At the ML-DFT-r2SCAN level, AgAu5Al in P4/mmm shows an interband imaginary permittivity ε″ at 5 eV of 4.31.
At the ML-DFT-r2SCAN level, orthorhombic SrCu6Al in Immm shows an interband imaginary permittivity ε″ at 5 eV of 4.36.
At the ML-r2SCAN+rVV10 level, orthorhombic Eu2Tl3CuTe4 in Amm2 shows an interband imaginary permittivity ε″ at 5 eV of 8.38.
According to ML-r2SCAN+rVV10, tetragonal ordered Ba0.5Sr0.5RhAl in P4mm has an interband imaginary permittivity ε″ at 5 eV of 3.38.